ML-r2SCAN with HSE06's shift gives amorphous Ge56Bi25In19 oxide (remark: a learned potential made the glass; this method failed a lab check) a predicted Tauc-plot optical bandgap of 3.91 eV.
ML-r2SCAN with HSE06's shift predicts that amorphous Si64Al31B5 oxynitride with 80% N (remark: a learned potential made the glass; this method failed a lab check) has a predicted Tauc-plot optical bandgap of 4.66 eV.
ML-r2SCAN with HSE06's shift gives non-crystalline 46.9Y2O3-46.2HfO2-6.9La2O3 (mol%) (remark: a learned potential made the glass; this method failed a lab check) a predicted Tauc-plot optical bandgap of 5.41 eV.
ML-r2SCAN with HSE06's shift gives amorphous Si70Ti30 oxide (remark: a learned potential made the glass; this method failed a lab check) a predicted Tauc-plot optical bandgap of 4.83 eV.
ML-r2SCAN with HSE06's shift predicts that amorphous Hf59Al41 oxynitride with 23% N (remark: a learned potential made the glass; this method failed a lab check) has a predicted Tauc-plot optical bandgap of 4.11 eV.
ML-r2SCAN with HSE06's shift gives non-crystalline As25Se63S12 (remark: a learned potential made the glass; this method failed a lab check) a predicted Tauc-plot optical bandgap of 1.59 eV.
ML-r2SCAN with HSE06's shift predicts that non-crystalline Ge4Si82S14 (remark: a learned potential made the glass; this method failed a lab check) has a predicted Tauc-plot optical bandgap of 1.36 eV.
ML-r2SCAN with HSE06's shift predicts that amorphous Ta69Ga19Ba12 oxide (remark: a learned potential made the glass; this method failed a lab check) has a predicted Tauc-plot optical bandgap of 4.80 eV.
ML-r2SCAN with HSE06's shift gives non-crystalline Hf0.7Si0.3O1.357N0.429 (remark: a learned potential made the glass; this method failed a lab check) a predicted Tauc-plot optical bandgap of 4.16 eV.
ML-r2SCAN with HSE06's shift gives non-crystalline Ge19Sb16Se65 (remark: a learned potential made the glass; this method failed a lab check) a predicted Tauc-plot optical bandgap of 1.68 eV.
ML-r2SCAN with HSE06's shift gives non-crystalline 63.9ZrO2-20.4Al2O3-15.6Ta2O5 (mol%) (remark: a learned potential made the glass; this method failed a lab check) a predicted Tauc-plot optical bandgap of 4.99 eV.
ML-r2SCAN with HSE06's shift predicts that amorphous Si90Zr10 oxynitride with 50% N (remark: a learned potential made the glass; this method failed a lab check) has a predicted Tauc-plot optical bandgap of 3.86 eV.
ML-r2SCAN with HSE06's shift gives non-crystalline Fe38Sb19Se23S20 (remark: a learned potential made the glass; this method failed a lab check) a predicted Tauc-plot optical bandgap of 1.64 eV.
ML-r2SCAN with HSE06's shift predicts that non-crystalline Ge63S7Sn6Te24 (remark: a learned potential made the glass; this method failed a lab check) has a predicted Tauc-plot optical bandgap of 0.31 eV.
ML-r2SCAN with HSE06's shift predicts that amorphous Ge40Se12Nb28S20 (remark: a learned potential made the glass; this method failed a lab check) has a predicted Tauc-plot optical bandgap of 1.60 eV.
ML-r2SCAN with HSE06's shift gives non-crystalline 81.7SiO2-14.8K2O-3.6P2O5 (mol%) (remark: a learned potential made the glass; this method failed a lab check) a predicted Tauc-plot optical bandgap of 6.55 eV.
ML-r2SCAN with HSE06's shift gives non-crystalline Ge44In26Ba30 (remark: a learned potential made the glass; this method failed a lab check) a predicted Tauc-plot optical bandgap of 1.16 eV.
ML-r2SCAN with HSE06's shift predicts that non-crystalline 55.6TiO2-33.3ZrO2-11.1Al2O3 (mol%) (remark: a learned potential made the glass; this method failed a lab check) has a predicted Tauc-plot optical bandgap of 4.22 eV.
ML-r2SCAN with HSE06's shift gives amorphous Hf40Cu31Zr19Al10 oxynitride with 6% N (remark: a learned potential made the glass; this method failed a lab check) a predicted Tauc-plot optical bandgap of 3.95 eV.
ML-r2SCAN with HSE06's shift predicts that non-crystalline 63MgO-22TiO2-15SiO2 (mol%) (remark: a learned potential made the glass; this method failed a lab check) has a predicted Tauc-plot optical bandgap of 4.55 eV.
ML-r2SCAN with HSE06's shift predicts that non-crystalline 27.4B2O3-44.6SrO-17.8ZrO2-10.2SiO2 (mol%) (remark: a learned potential made the glass; this method failed a lab check) has a predicted Tauc-plot optical bandgap of 5.82 eV.
ML-r2SCAN with HSE06's shift predicts that non-crystalline Si19As18Sn3Te60 (remark: a learned potential made the glass; this method failed a lab check) has a predicted Tauc-plot optical bandgap of 0.84 eV.
ML-r2SCAN with HSE06's shift predicts that non-crystalline 81.7HfO2-13.6SrO-4.7P2O5 (mol%) (remark: a learned potential made the glass; this method failed a lab check) has a predicted Tauc-plot optical bandgap of 5.61 eV.
ML-r2SCAN with HSE06's shift gives amorphous Ga62Sb38 oxynitride with 48% N (remark: a learned potential made the glass; this method failed a lab check) a predicted Tauc-plot optical bandgap of 2.66 eV.